Machine-learning estimates, not calculations

ML-r2SCAN+rVV10 run on Ni2Si(001) (Pnma) with an Ir(111) (Fm-3m) overlayer finished: work of separation per unit area = 4.9 J/m^2
ML-r2SCAN+rVV10 run on Ca(001) on a TiAl-terminated Ti3AlC(001) substrate (remark: this method has passed no lab check, and failed one on pairs that react) finished: interface separation energy = 1.47 J/m^2
ML-r2SCAN+rVV10 run on HfSe2(0001) (P-3m1) with a Cu(110) (Fm-3m) overlayer (remark: this method failed a lab check: work of separation) finished: work of separation per unit area = 0.99 J/m^2
ML-r2SCAN+rVV10 run on Pd(001) on a Mo2B(101) substrate (remark: this method has passed no lab check, and failed one on pairs that react) finished: interface separation energy = 4.82 J/m^2
ML-r2SCAN+rVV10 run on Ir(111) on a rutile-type GeO2(101) substrate (remark: this method failed a lab check: a work of adhesion's change between two substrates) finished: interface separation energy = 1.49 J/m^2
ML-r2SCAN+rVV10 run on KO(110) (Cmce) with a LuVO4(100) (I41/amd) overlayer finished: work of separation per unit area = 1.08 J/m^2
ML-r2SCAN+rVV10 run on SrGa4O7(110) (C2/c) with a RbSmS2(0001) (R-3m) overlayer finished: work of separation per unit area = 0.41 J/m^2
ML-r2SCAN+rVV10 run on LiAlSi(110) (F-43m) with a Cr3C2(001) (Pnma) overlayer (remark: this method failed a lab check: work of separation) finished: work of separation per unit area = 2.83 J/m^2